Surrogate-model predictions for possibly hypothetical materials (not simulated directly)

Q: What does ML-r2SCAN+rVV10 with HSE06 band edges give for the Rh(111)/GaPO4(01−12) interface?
A: The φ_Bn is 2.70 eV.

Q: What does ML-PBEsol give for Sn2Ca (space group P-3m1, No. 164)?
A: The ρ(300 K) is 39.4 μΩ·cm.

Q: What does ML-r2SCAN+rVV10 with HSE06 band edges give for monolayer SnS2 contacted by Ru(10-11) (remark: this method failed a lab check)?
A: The φ_Bn is 0.84 eV.

Q: What does ML-r2SCAN give for the (211) surface of YCu3Ge (space group Pm-3m)?
A: The E_surf is 1.24 J/m2.

Task: estimate the ML-r2SCAN with hybrid band edges result for a monolayer MoSe2 channel with an Y0.8Ga0.2O1.5 dielectric (remark: a learned potential made the glass; this method failed a lab check).
Answer: electron tunneling barrier 2.64 eV

Q: What does ML-r2SCAN give for amorphous TeHfWOx (Te:Hf:W = 62:25:13) (remark: a learned potential made the glass)?
A: The static dielectric constant ε_0 is 18.0.

Task: estimate the ML-r2SCAN result for Y9Bi11Te6Rh14S8 (space group P-3, No. 147).
Answer: ρ(300 K) 116 μΩ·cm

Q: What does ML-r2SCAN+rVV10 with HSE06 band edges give for rhombohedral Cs2O(0001) on orthorhombic Sr2In2O5(100)?
A: The valence-band offset (Cs2O minus Sr2In2O5) is 0.84 eV.